## amorphous La-Te-Ge (30 at.% Te and 14 at.% Ge, balance La)
ML-r2SCAN+rVV10 results
remark: a learned potential made the glass
formation energy per atom: -1.1 eV/atom

## amorphous Lu/Y-doped Al2O3 (14 cation % Lu and 9 cation % Y)
ML-r2SCAN+rVV10 results
remark: a learned potential made the glass
formation energy per atom: -3.4 eV/atom

## amorphous hafnium zinc indium silicon oxide (In/(Hf+Zn+In+Si) = 0.27, Zn/(Hf+Zn+In+Si) = 0.26, Si/(Hf+Zn+In+Si) = 0.17)
ML-r2SCAN+rVV10 results
remark: a learned potential made the glass
formation energy per atom: -2.6 eV/atom

## amorphous Fe58Si42 oxynitride with 24% N
ML-r2SCAN+rVV10 results
remark: a learned potential made the glass
formation energy per atom: -2.0 eV/atom

## amorphous Co-Hf-Nb-Si (26 at.% Hf, 14 at.% Nb and 9 at.% Si, balance Co)
ML-DFT (r2SCAN) results
remark: a learned potential made the glass
formation energy per atom: -0.2 eV/atom

## amorphous C68H32 at 1.964 g/cm³
ML-r2SCAN+rVV10 results
remark: a learned potential made the glass
formation energy per atom: 0.2 eV/atom

## amorphous Hf49Zr36Ti15 oxide
ML-r2SCAN+rVV10 results
remark: a learned potential made the glass
formation energy per atom: -3.6 eV/atom

## amorphous aluminum hafnium germanium oxide (Al0.85Hf0.08Ge0.07O1.575)
ML-r2SCAN+rVV10 results
remark: a learned potential made the glass
formation energy per atom: -3.2 eV/atom

## amorphous Co-B-Ta (20 at.% B and 18 at.% Ta, balance Co)
ML-DFT (r2SCAN) results
remark: a learned potential made the glass
formation energy per atom: -0.1 eV/atom

## amorphous lanthanum niobium titanium oxide (Nb/(La+Nb+Ti) = 0.29, Ti/(La+Nb+Ti) = 0.14)
ML-r2SCAN+rVV10 results
remark: a learned potential made the glass
formation energy per atom: -3.5 eV/atom

## amorphous TaSiON (26.9 at.% Ta, 2.7 at.% Si, 66.2 at.% O and 4.2 at.% N)
ML-r2SCAN+rVV10 results
remark: a learned potential made the glass
formation energy per atom: -2.9 eV/atom

## amorphous Sb-Te-Se-S (23 at.% Te, 20 at.% Se and 18 at.% S, balance Sb)
ML-r2SCAN+rVV10 results
remark: a learned potential made the glass
formation energy per atom: -0.1 eV/atom

## amorphous Fe-P (11 at.% P, balance Fe)
ML-DFT (r2SCAN) results
remark: a learned potential made the glass
formation energy per atom: 0.0 eV/atom

## amorphous S-As-Se (11 at.% As and 6 at.% Se, balance S)
ML-r2SCAN+rVV10 results
remark: a learned potential made the glass
formation energy per atom: 0.1 eV/atom

## amorphous Zr-Si-O (cation ratio Zr:Si = 68:32)
ML-r2SCAN+rVV10 results
remark: a learned potential made the glass
formation energy per atom: -3.4 eV/atom

## amorphous Ag53Ge27In20 oxide
ML-r2SCAN+rVV10 results
remark: a learned potential made the glass
formation energy per atom: -1.3 eV/atom